Q: What does ML-DFT (r2SCAN) give for rhombohedral Gd₆TeN₁₂ (space group R-3)?
A: The me* (∥ ab) is 1.3 m_e.

Task: estimate the ML-r²SCAN+U result for rhombohedral CCrTi(PO₄)₃ (space group R3c).
Answer: me* (∥ ab) 20 m_e